Estimated by a model fitted to DFT

crystal; functional; remark; work of separation [J m⁻²]
Ir3Si(101) [I4/mcm] on a ZrRu(110) [Pm-3m] substrate; ML-estimated r²SCAN+rVV10; -; 4.9
Fm-3m Pd(111) on P-31m Ta2N(10-10); ML-estimated r²SCAN+rVV10; -; 4.7
YSe(100) [Fm-3m] on a Cr2AlC(0001) [P63/mmc] substrate; ML-estimated r²SCAN+rVV10; -; 2.1
V3S(100) [I-42m] on an InSb(100) [F-43m] substrate; ML-estimated r²SCAN+rVV10; this method failed a lab check: work of separation; 2.3
Rh(111)/zircon-structured YPO4(100) stack; ML-estimated r²SCAN+rVV10; this method failed a lab check: a work of adhesion's change between two substrates; 0.9
Fm-3m HfN(100) on Pm-3m TbHg(100); ML-estimated r²SCAN+rVV10; -; 2.4
TiSe2(0001) [P-3m1] on a Li3P(0001) [P63/mmc] substrate; ML-estimated r²SCAN+rVV10; this method failed a lab check: work of separation; 0.6
Os(0001)/orthorhombic perovskite-structured LaGaO3(100) stack; ML-estimated r²SCAN+rVV10; this method failed a lab check: a work of adhesion's change between two substrates; 1.6
ErAs(100) [Fm-3m] on a VB2(10-11) [P6/mmm] substrate; ML-estimated r²SCAN+rVV10; -; 1.8
MgAg(110) [Pm-3m] on a Mo5Si3(101) [I4/mcm] substrate; ML-estimated r²SCAN+rVV10; -; 2.5
P6222 NbGe2(0001) on F-43m InP(100); ML-estimated r²SCAN+rVV10; this method failed a lab check: work of separation; 2.1
Cr2AlC(0001) [P63/mmc] on a NbTe4(100) [P4/mcc] substrate; ML-estimated r²SCAN+rVV10; -; 2.1